crystal  method  contact potential difference (CPD) [eV]
film of cubic LaPb₃(111) on hexagonal HfB₂(101̄1)  ML-r²SCAN+rVV10  -0.69
film of cubic LaRu₂(110) on cubic HfW₂(111)  ML-r²SCAN+rVV10  -1.43
film of tetragonal NbRu(101) on hexagonal Mg(0001), lattice match 2  ML-r²SCAN+rVV10  0.68
film of bct In(101) on cubic Sr₃SnO(100)  ML-r²SCAN+rVV10  0.99
Fm-3m VH2(110) on Pnma Pt2Ge3(100)  ML-r²SCAN+rVV10  -0.93
Fd-3m HfMo2(111) on P63/mmc Mg(10-11)  ML-r²SCAN+rVV10  1.00
C2/m CuAl(11-2) on Pnma NiGe(101)  ML-r²SCAN+rVV10  -0.39
film of cubic ZrMo₂(111) on rhombohedral Bi(0001), lattice match 2  ML-r²SCAN+rVV10  0.19